Rough figures, taken from calculations and perturbed at random.

As for 3C-SiC(100) covered by TaB₂ (remark: this method failed its lab check), the Schottky barrier height for holes with approximate r²SCAN with HSE06 band edges comes out at about 1.6 eV.
The Schottky barrier height for holes for P4/mmm NbRu(101) on P42/mnm MgSb2O6(100) (remark: this method failed a lab check: a barrier's change between two metals on one substrate), according to approximate r²SCAN+rVV10 with HSE06 band edges, is about 3.8 eV.
Turning to a TiRe(110) [Pm3̄m]/MgS(100) [Fm3̄m] stack (remark: this method failed a lab check: a barrier's change between two metals on one substrate), the approximate r²SCAN+rVV10 with HSE06 band edges Schottky barrier height for holes amounts to 3.4 eV.
In the approximate r²SCAN with HSE06 band edges description of HfMo2 on AlGaSb2(001) (remark: this method failed its lab check), the Schottky barrier height for holes is 0.42 eV.
The table lists the approximate r²SCAN with hybrid band edges hole barrier height for amorphous Si0.7Hf0.3O1.71N0.19 on AlGaAs2 (remark: a learned potential made the glass; this method failed its lab check) as 3.48 eV.
The Schottky barrier height for holes that approximate r²SCAN+rVV10 with HSE06 band edges assigns to a ScSb(100) [Fm3̄m]/Ba₂ZrO₄(001) [I4/mmm] stack (remark: this method failed a lab check: a barrier's change between two metals on one substrate) is about 4.37 eV.
In the approximate r²SCAN+rVV10 with HSE06 band edges description of a Mo₂N(001) [I4₁/amd]/PbSe(100) [Fm3̄m] stack (remark: this method failed a lab check: a barrier's change between two metals on one substrate), the Schottky barrier height for holes is 1.02 eV.
The approximate r²SCAN+rVV10 with HSE06 band edges value of the Schottky barrier height for holes for a Co₂MnGa(111) [Fm3̄m]/SnSe₂(0001) [P3̄m1] stack (remark: this method failed a lab check: a barrier's change between two metals on one substrate) is about 0.71 eV.
[approximate r²SCAN with hybrid band edges] The hole barrier height for the interface between a-La₀.₆Ta₀.₄O₁.₁₆N₀.₅ and 4H-SiC (remark: a learned potential made the glass) is 1.45 eV.
This section concerns ZnTe(001) covered by PdSn₄ (remark: this method failed its lab check), whose Schottky barrier height for holes in approximate r²SCAN with HSE06 band edges is 0.5 eV.
For the hole barrier height for amorphous Sc0.6Si0.4O1.7 on 4H-SiC (remark: a learned potential made the glass), the approximate r²SCAN with hybrid band edges value is 2.5 eV.
Property: Schottky barrier height for holes; system: Gd5Si3 on Si(111), with segregated Bi (remark: this method failed its lab check; 4f levels left out); approximate r²SCAN with HSE06 band edges value: 0.42 eV.
Result for Im-3m Fe(100) on F-43m CdTe(100) (remark: this method failed a lab check: a barrier's change between two metals on one substrate), approximate r²SCAN+rVV10 with HSE06 band edges level, Schottky barrier height for holes: about 0.93 eV.
